Estimated by a model fitted to DFT

[ML-HSE06] 2H-MoS2 (P63/mmc), Re on Mo's site next to Ti on Mo's site (remark: shallow levels aren't counted): transition level below conduction band (0/-1) = 1.23 eV
[ML-predicted r2SCAN] bixbyite indium oxide, migration of the barium interstitial, q=+2: migration barrier = 2.01 eV